According to ML-r2SCAN+rVV10, AlPTe4 [No. 112] has a predicted gap slope with log volume of 5.10 eV.